Rough figures, taken from calculations and perturbed at random.

For In migration by the vacancy mechanism in Pt (Fm-3m, fcc, on Pt's site, paired with a vacancy of Pt), the diffusion activation energy at the approximate r2SCAN level of theory is about 2.5 eV.
If approximate HSE06 is used for Sc in place of Al, Ga or In at the interface of In0.5Al0.5As on In0.5Ga0.5As(001) (1.44×10¹⁴ per cm²), the resulting energy to transfer the dopant from the In0.5Al0.5As interior to the interface is 0.02 eV.
For the Ag4SiO4(101)/GeS(100) interface, the band offset VBM(Ag4SiO4) − VBM(GeS) expected from approximate r²SCAN+rVV10 with HSE06 band edges is about -0.67 eV.
Evaluating the binding energy of the complex (energy released on pairing) for (F(O)–N(O))^+6 from F(O)^+1 + N(O)^+5 for the N(O)–F(O) pair in hexagonal La2O3 (remark: the host may rearrange around F_O–N_O(+6); F_O–N_O(+6) may not be converged; the host may rearrange around N_O(+5); N_O(+5) may not be converged) with approximate HSE06 gives about -0.65 eV.
The approximate HSE06 value of the binding energy of the complex (energy released on pairing) for neutral defects for the Ti(Hf)–Ga(Hf) pair in monoclinic HfZrO4 (Pc, #7, an ordered alloy) is about 0.5 eV.
For the Li(i)–C(O) pair in m-HfO2, approximate HSE06 gives the metastable (+4/+3) level's depth below the conduction band minimum as about 3.04 eV.
At the approximate HSE06 level, the binding energy of the complex (energy released on pairing) for neutral defects for the Si(In)–Hf(In) pair in bixbyite In2O3 (Ia-3, #206) is 0.51 eV.
The value we adopt for the approximate r2SCAN unrelaxed interfacial separation energy per unit area of Al2O3 with a crystalline Zr3ScC4 overlayer (remark: a learned potential made the glass) is about 3.80 J m-2.
Here the change in band lineup (In0.5Al0.5P minus In0.5Ga0.5P) for B replacing Al, Ga or In at the interface of In0.5Al0.5P grown on (001) In0.5Ga0.5P (1.55×10¹⁴ per cm²) is given by approximate r2SCAN as -0.02 eV.
As for AlGaAs (Al fraction 0.5)/GaAsSb (Sb fraction 0.0625) grown on GaAs(001), the band offset VBM(Al0.5Ga0.5As) − VBM(GaAs0.9375Sb0.0625) with approximate HSE06+SOC comes out at about -0.46 eV.
This section concerns Pt(i) migration in ZnO (singly positive, unpaired electrons: 1), whose upper bound to the energy barrier for migration in three dimensions in approximate r2SCAN is about 1.1 eV.
